face-centered cubic Pd, dilute Sb solute; ML-r²SCAN; enthalpy of dissolution of the solute from its elemental form: -1.73 eV
Nb₂SiTe₄ homobilayer; ML-r²SCAN+rVV10 (remark: this method failed a lab check); work of adhesion: 0.327 J/m^2
Nb₂La₂Ca₃BaO₁₂(101) surface in P4₂/mcm; ML-r²SCAN; γ_surf: 1.10 J/m^2
CaPr2RuO8 in P2/m; ML-r²SCAN (remark: without LO-TO splitting); highest phonon wavenumber at q = 0 (without LO–TO splitting): 777 cm-1
Sn₅HgGa₂Rb(001) surface in I4/mcm; ML-r²SCAN; vacuum work function: 3.06 eV
Nb₃Ge on top of GaN (0001̄); ML-r²SCAN; interfacial energy: 0.66 J/m^2
Ga₂CdSe₄ in I4/m; ML-DD-r²SCANH with spin-orbit coupling; predicted energy gap: 2.66 eV
amorphous Ge₄₆Te₄₄Se₇S₃; ML-r²SCAN (remark: a learned potential made the glass); static relative permittivity εr: 29.1
Co₅Ta₃Hf₂Si₅ in Pnma; ML-r²SCAN; predicted energy gap: 0.00 eV
AlTaMoO6 in P-31c; ML-r²SCAN+U; hole eff. mass: 3.7 mₑ
Zn₃Mn₆B₄N₆ in P3m1; ML-r²SCAN; ΔHf: -0.54 eV per atom
MnYbSb₂ in Amm2; ML-r²SCAN, quasi-harmonic to first order; αV/3 at 300 K (r2SCAN): 16.5 ppm/K
monoclinic PbTi₃O₇ (001)/InSe (0001) [P6₃/mmc] junction; ML-r²SCAN+rVV10 with HSE06 band edges; ΔEv (PbTi₃O₇ relative to InSe): -1.12 eV
C6H9NO3 in Pca21; ML-r²SCAN+rVV10, quasi-harmonic to first order; αV/3 at 300 K (r2SCAN): 24.6 ppm/K
Rh₂K₂GeO₆(311̄) surface in C2/m; ML-r²SCAN; γ_surf: 0.92 J/m^2
MoMgO₄ in P2/c, Cr substituting for Mg; ML-HSE (remark: further charges may be stable); ε(+/0) − Ev: 3.54 eV
film of cubic YSb (100) on hexagonal Pt₂B (0001); ML-r²SCAN+rVV10 (remark: this method failed a lab check); interfacial work of separation: 2.45 J/m^2
Ag₃Ca₁₂LiTe₁₂Br₄ in P2/m; ML-r²SCAN+rVV10; ΔHf: -1.68 eV per atom
KYTe₂O₆ in Pnma; ML-r²SCAN; predicted energy gap: 3.55 eV
In₂Y₂SeS₃ in P3m1; ML-r²SCAN+rVV10; ΔHf: -1.60 eV per atom
V3OsBe8 in P3m1; ML-r²SCAN; room-temperature resistivity: 31.6 μΩ cm
IrTiPt4O12 in C2; ML-HSE; predicted energy gap: 1.24 eV
SnZrMgS₂O₂ in P6̄m2; ML-r²SCAN+rVV10; hole eff. mass: 0.52 mₑ
Sc(0001) on Sc2Si2O7(110) (thortveitite structure); ML-r²SCAN+rVV10 with HSE06 band edges; n-type SBH: 1.22 eV
TiZnO₃ in R3̄, Li substituting for Zn, in the growth environment that most promotes this defect; ML-r²SCAN with HSE06 band edges (remark: further charges may be stable); formation energy with the Fermi level at midgap: 0.20 eV
AlTh₂C in P6₃/mmc; ML-r²SCAN; shear modulus: 32.7 GPa
Au₅Ag₅Mg in P1̄; ML-r²SCAN; predicted energy gap: 0.00 eV
Ba2PrGd3TiO10 in Iba2; ML-r²SCAN; shear modulus: 63 GPa
AlBa₂AgS₄ in P2₁/m, at a temperature of 300 K; ML-r²SCAN+rVV10; isotopically pure lattice thermal conductivity: 0.71 W m-1 K-1
Hg-doped Mo at 600 K; ML-r²SCAN; grain-boundary segregation free energy ΔG_seg: -1.28 eV
Mo3Si on AlAs(110); ML-r²SCAN; interfacial energy: 1.74 J/m^2
triclinic Mo₂Ag₂O₇, Nb substituting for Mo; ML-HSE (remark: further charges may be stable); ε(+/0) − Ev: 0.35 eV